Estimated by a model fitted to DFT

When the nearest-neighbour configuration of the P_Mg substitutional defect and Al at a site normally held by Mg in MgO [Fm-3m] is calculated with estimated HSE06, the binding energy evaluated at mid-gap is -0.08 eV.
When Bi migration by the vacancy mechanism in SiC [F-43m] (3C, on Si's site, paired with a vacancy of Si, charge +2) is calculated with estimated HSE06, the diffusion barrier is 7.31 eV.
We ran ML-predicted HSE06 on O at an interstitial site in the first coordination shell of Mg at a site normally held by Hf in monoclinic HfO2 [P21/c] (remark: shallow levels aren't counted) and found that its transition level above valence band (+1/0) is 0.83 eV.
We ran estimated HSE06 on S on O's site next to Zn on In's site in bixbyite In2O3 and found that its energy released by the reaction S_O(+2) + Zn_In(-1) → S_O–Zn_In(+1) is 1.71 eV.
When a complex of a single Ti atom replacing Zr and substitutional Ba on the Zr site at nearest-neighbour separation in monoclinic ZrO2 [P21/c] is calculated with ML-estimated HSE06, the E_B (neutral) is 1.01 eV.
When As occupying one Al site in the first coordination shell of the Zr-on-Al substitution in wurtzite AlN is calculated with surrogate HSE06 (remark: shallow levels aren't counted), the depth of the 0/-1 level below the CBM is 1.14 eV.
When Br migration by the interstitial mechanism in BN [F-43m] (zinc-blende, charge +3) is calculated with estimated r2SCAN, the migration barrier is 3.66 eV.
We ran ML-predicted HSE06 on a nearest-neighbor pair of a Si_Al substitution and a Fe_Al substitution in α-Al2O3 (remark: shallow levels aren't counted) and found that its E(0/-1) − E_VBM is 6.98 eV.
When Ta on Sn's site next to interstitial N in rutile SnO2 [P42/mnm] is calculated with ML-predicted HSE06, the fixed-charge binding energy for Ta_Sn(+1) + N_i(+3) → Ta_Sn–N_i(+4) is -0.57 eV.
When gallium on the zinc site next to a F_i interstitial in wurtzite ZnO is calculated with estimated HSE06, the E_B (neutral) is 2.57 eV.
We ran ML-HSE06 on the Si_Ga-Li_i complex in monoclinic Ga2O3 and found that its neutral-state association energy is -0.36 eV.
We ran surrogate HSE06 on Al on Mo's site next to Ge on Mo's site in bulk 2H-MoS2 (remark: shallow levels aren't counted) and found that its thermodynamic charge transition level (-1/-2) from the valence band is 0.43 eV.
We ran ML-HSE06 on interstitial F next to interstitial Na in α-quartz SiO2 (remark: shallow levels aren't counted) and found that its transition level above valence band (0/-2) is 7.52 eV.
When the nearest-neighbour pair of a single Li interstitial and a single Cu interstitial in diamond cubic Si [Fd-3m] is calculated with ML-predicted HSE06 (remark: shallow levels aren't counted), the (+1/0) level measured from the valence band maximum is 0.93 eV.
We ran ML-predicted HSE06 on In occupying one Be site and the Cl_i defect side by side in wurtzite BeO and found that its E_B (neutral) is 3.66 eV.
We ran ML-predicted HSE06 on the nearest-neighbour configuration of one Mg atom in place of a host Ga atom and the Cl interstitial in hexagonal GaN and found that its fixed-charge binding energy for Mg_Ga(-1) + Cl_i(0) → Mg_Ga–Cl_i(-1) is 0.65 eV.
We ran surrogate HSE06 on the fluorine vacancy beside phosphorus at a fluorine site in fluorite CaF2 (remark: shallow levels aren't counted) and found that its 0/-1 level relative to the VBM is 5.35 eV.
When Pd atom at an interstitial site, q = +2 in YF3 (orthorhombic) is calculated with ML-HSE06, the long-range migration barrier is 1.84 eV.
We ran surrogate HSE06 on Ti occupying one Ge site directly beside a single Mo atom replacing Ge in rutile GeO2 (remark: shallow levels aren't counted) and found that its +1/0 charge-state transition energy above the VBM is 2.98 eV.
When Cr migration by the interstitial mechanism in TiO2 [I41/amd] (anatase, charge +6) is calculated with ML-estimated r2SCAN, the migration barrier is 1.83 eV.
When the 1NN complex of one O atom in place of a host C atom with Cr at an interstitial site in C [Fd-3m] is calculated with estimated HSE06, the complex binding energy for total charge -1 is 5.66 eV.
When Ge at a site normally held by Si and Na on the Hf sublattice side by side in hafnon, HfSiO4 is calculated with ML-estimated HSE06, the binding energy (positive if they attract) (Ge_Si(+1) + Na_Hf(+1) → Ge_Si–Na_Hf(+2)) is -0.07 eV.
We ran surrogate HSE06 on the first-neighbour pair formed by the Si_O substitutional defect and In on the Sn sublattice in α-SnO [P4/nmm] and found that its binding energy of the -1 complex is 0.17 eV.
We ran ML-HSE06 on the H_i-Li_i pair in bixbyite Sc2O3 and found that its association energy for H_i(-1) + Li_i(+1) → H_i–Li_i(0) is 0.57 eV.
We ran ML-predicted r2SCAN on As interstitial, q = +1 in zinc-blende ZnS and found that its diffusion barrier is 0.8 eV.